About these data: all values are estimated by a machine-learned model of the named method and are neither calculated nor measured. Some random noise has been added.

Evaluating the neutral complex binding energy for O substituting for F adjacent to Ru at a site normally held by Ca in fluorite CaF2 with ML-predicted HSE06 gives about 6.6 eV.
System: Nb at a site normally held by N and Al at a site normally held by N in adjacent positions in the orthorhombic Si2N2O lattice; functional: ML-predicted HSE06; binding energy (energy released when two neutral defects form a neutral pair): 0.60 eV.
The ML-predicted HSE06 result for the neutral complex binding energy of Br at a site normally held by O directly beside Re occupying one Zr site in HfZrO4 is about 3.86 eV.
Checked the ML-predicted HSE06 pair binding energy (neutral charge states, negative if unbound) for the first-neighbour pair formed by substitutional H on the As site and Si on the Ga sublattice in In0.5Ga0.5As, with In and Ga in alternate (001) planes (the real alloy is mostly random) and got about 0.49 eV.
The ML-predicted HSE06 number for the pair binding energy (neutral charge states, negative if unbound) of a defect pair in θ-Al2O3 with La substituting for Al next to Te at a site normally held by O is 0.3 eV.
For the binding energy (energy released when two neutral defects form a neutral pair) of an extra Fe atom between lattice sites in the first coordination shell of Si at a site normally held by O in litharge-type SnO, ML-predicted HSE06 yields 1.5 eV.
Estimated neutral-state binding energy for a pair of adjacent defects in ZrSiO4 comprising the Ti-on-Si substitution and substitutional Sb on the O site (ML-predicted HSE06): 0.6 eV.
Q: What is the ML-predicted HSE06 pair binding energy (neutral charge states, negative if unbound) for bulk 2H-WS2 with a single Nb interstitial sitting right next to one Nb atom in place of a host W atom? A: about 1.4 eV.
The ML-predicted HSE06 result for the pair binding energy (energy of the isolated neutral defects minus that of the neutral pair) of a pair of adjacent defects in SrTiO3 (I4/mcm) comprising a single O vacancy and the Si_Sr substitutional defect is 0.4 eV.
For a vacant Ga site next to a single Ta interstitial in GaP (F-43m), ML-predicted HSE06 gives the binding energy (neutral pair relative to its separate neutral parts, positive if bound) as about 4.79 eV.
The ML-predicted HSE06 result for the pair stabilization energy (energy saved by combining two neutral defects into a neutral complex) of the 1NN complex of substitutional Bi on the N site with an extra Ru atom between lattice sites in AlN is 0.83 eV.
